Machine-learning estimates, not calculations

We ran ML-estimated r2SCAN on N migration by the interstitial mechanism in LaAlO3 (R-3c) (rhombohedral, charge -3) and found that its long-range migration barrier is 1.7 eV.

We ran surrogate r2SCAN on the +2 state of Mo_i in 4H-SiC and found that its migration barrier is 2.76 eV.

We ran estimated r2SCAN on interstitial niobium diffusion in ZnTe (F-43m) (zinc-blende, charge +2) and found that its activation energy for migration is 1.09 eV.

When H on interstitial sites [-1] in quartz-type GeO2 is calculated with ML-HSE06, the diffusion barrier is 0.68 eV.

We ran ML-estimated HSE06 on Zn interstitial [0] in monoclinic ZrO2 and found that its migration energy is 2.08 eV.

We ran ML-HSE06 on vacancy-assisted N on As sites (with V_As), q = -1 in AlAs (zinc-blende) and found that its activation energy for migration is 2.6 eV.

We ran ML-predicted r2SCAN on diffusing Br interstitials in charge state +1 in La2O3 (hexagonal) and found that its energy barrier for diffusion (excluding formation) is 1.11 eV.

When Si interstitial carrying total charge +2 in HfO2 (P21/c) (monoclinic) is calculated with surrogate r2SCAN, the migration barrier is 2.68 eV.

When vanadium interstitial migration in bulk 2H-WSe2 (3+ charge state) is calculated with estimated DFT-r2SCAN, the migration barrier is 1.34 eV.

We ran surrogate r2SCAN on the H_Ge–V_Ge complex with charge +1 in Ge (diamond-cubic) and found that its kinetic barrier to long-range diffusion is 1.23 eV.

When the +3 state of the interstitial La atom in CaF2 (Fm-3m) (fluorite-type) is calculated with surrogate r2SCAN, the rate-limiting migration barrier is 3.09 eV.

We ran estimated r2SCAN on interstitially diffusing O carrying total charge -2 in InP (F-43m) (zinc-blende) and found that its migration enthalpy is 1.79 eV.

When Ta interstitial in charge state +3 in TiO2 (I41/amd) (anatase) is calculated with ML-estimated HSE06, the diffusion barrier is 1.75 eV.

We ran surrogate HSE06 on Pt on interstitial sites, q = 0 in YF3 (orthorhombic) and found that its migration enthalpy is 1.09 eV.

We ran ML-HSE06 on interstitial F with charge +1 in GaN (wurtzite) and found that its migration barrier is 2.1 eV.

We ran surrogate r2SCAN on La_Sc with a neighbouring V_Sc in the -3 charge state in Sc2O3 (bixbyite) and found that its migration energy is 2.79 eV.

We ran ML-predicted r2SCAN on vanadium migration by the interstitial mechanism in BAs (F-43m) (zinc-blende, charge 0) and found that its migration barrier is 2.54 eV.

We ran estimated r2SCAN on interstitial Co atoms, q = +2 in θ-Al2O3 and found that its hopping barrier for long-range diffusion is 0.47 eV.

We ran surrogate r2SCAN on Ag_Si + V_Si complex in charge state 0 in Si (Fd-3m) (diamond-cubic) and found that its diffusion barrier is 1.58 eV.

We ran surrogate r2SCAN on vacancy-assisted Sr on Si sites (with V_Si) in TiSi2 (Fddd) (C54) and found that its migration barrier is 1.88 eV.

We ran estimated r2SCAN on Zn migration by the vacancy mechanism in TiN (Fm-3m) (rock-salt, on N's site, paired with a vacancy of N) and found that its migration enthalpy is 3.37 eV.

We ran surrogate r2SCAN on interstitially diffusing Sb with charge +3 in Y3Al5O12 (garnet) and found that its migration barrier is 1.15 eV.

When Co(i) carrying total charge 0 in ZnO (P63mc) (wurtzite) is calculated with ML-estimated r2SCAN, the diffusion barrier is 0.45 eV.

We ran estimated r2SCAN on B on the Ga site paired with a Ga vacancy, q = +1 in zinc-blende GaSb and found that its hopping barrier for long-range diffusion is 2.03 eV.

When C_i carrying total charge 0 in CdTe (F-43m) (zinc-blende) is calculated with estimated r2SCAN, the rate-limiting migration barrier is 0.7 eV.

When O on the Ta site paired with a Ta vacancy in Ta (bcc) is calculated with ML-r2SCAN, the kinetic barrier to long-range diffusion is 1.24 eV.

When interstitial B atoms in the +3 charge state in InGaAs2 (P-4m2) (ordered zinc-blende) is calculated with ML-estimated HSE06, the migration barrier is 1.26 eV.

When Sc migration by the interstitial mechanism in Si3N4 (P63/m) (β-phase, charge +3) is calculated with ML-estimated r2SCAN, the long-range migration barrier is 0.31 eV.

We ran surrogate r2SCAN on the -1 state of interstitial Bi atoms in GaP (F-43m) (zinc-blende) and found that its migration barrier is 1.01 eV.

When substitutional P on the C sublattice diffusing with a C vacancy in rock-salt TiC is calculated with ML-r2SCAN, the migration energy is 4.52 eV.

We ran ML-estimated r2SCAN on Ru(i) carrying total charge +2 in BN (F-43m) (zinc-blende) and found that its rate-limiting migration barrier is 3.12 eV.